{"compound": "hexagonal SrSc12S19", "space_group": "P63/mmc", "system": "(10-10) slab, from the bulk band edges", "method": "ML-r2SCAN", "valence band maximum below the vacuum level [eV]": 5.55}
{"compound": "MgIrF6", "space_group": "R-3", "system": "(2-1-16) surface, from the bulk band edges", "method": "ML-HSE06", "valence band maximum below the vacuum level [eV]": 9.26}
{"compound": "monoclinic Na2CuAsS4", "space_group": "Pc", "system": "(10-2) slab, from the bulk band edges", "method": "ML-r2SCAN+rVV10", "valence band maximum below the vacuum level [eV]": 4.85}
{"compound": "Sr2Sn4Se2S4O21", "space_group": "P-1", "system": "(001) surface, from the bulk band edges", "method": "ML-r2SCAN+U", "valence band maximum below the vacuum level [eV]": 6.44}
{"compound": "BaVO3", "space_group": "P21/m", "system": "(010) surface, from the bulk band edges", "method": "ML-r2SCAN+U", "valence band maximum below the vacuum level [eV]": 3.56}
{"compound": "hexagonal Ba5Si3O13", "space_group": "P63/m", "system": "(0001) slab, from the bulk band edges", "method": "ML-HSE06", "valence band maximum below the vacuum level [eV]": 4.81}
{"compound": "orthorhombic YNbO2(SeO3)2", "space_group": "Cmce", "system": "(010) slab, from the bulk band edges", "method": "ML-r2SCAN", "valence band maximum below the vacuum level [eV]": 7.04}
{"compound": "orthorhombic Cu2SrO3", "space_group": "Pmmn", "system": "(100) slab, from the bulk band edges", "method": "ML-HSE06", "valence band maximum below the vacuum level [eV]": 5.17}
{"compound": "orthorhombic Ca2MnS3", "space_group": "Immm", "system": "(103) slab, from the bulk band edges", "method": "ML-r2SCAN+rVV10", "valence band maximum below the vacuum level [eV]": 4.55}
{"compound": "rhombohedral Pr2NbInO7", "space_group": "R-3", "system": "(21-31) slab, from the bulk band edges", "method": "ML-r2SCAN", "remark": "4f levels left out", "valence band maximum below the vacuum level [eV]": 6.66}
{"compound": "monoclinic C15H22O2", "space_group": "C2", "system": "(101) slab, from the bulk band edges", "method": "ML-r2SCAN", "valence band maximum below the vacuum level [eV]": 5.49}
{"compound": "triclinic Hf7O11N2", "space_group": "P1", "system": "(-111) slab, from the bulk band edges", "method": "ML-HSE06", "valence band maximum below the vacuum level [eV]": 6.90}
{"compound": "trigonal Li2CeN2", "space_group": "P-3m1", "system": "(01-11) slab, from the bulk band edges", "method": "ML-r2SCAN", "valence band maximum below the vacuum level [eV]": 3.28}
{"compound": "orthorhombic SrCdS2", "space_group": "Pmn21", "system": "(100) slab, from the bulk band edges", "method": "ML-HSE06", "valence band maximum below the vacuum level [eV]": 5.75}
{"compound": "monoclinic C8H8Br2CoN2Al2", "space_group": "C2/c", "system": "(13-1) slab, from the bulk band edges", "method": "ML-HSE06", "valence band maximum below the vacuum level [eV]": 6.56}
{"compound": "tetragonal FeP4", "space_group": "P41212", "system": "(210) slab, from the bulk band edges", "method": "ML-HSE06", "valence band maximum below the vacuum level [eV]": 5.88}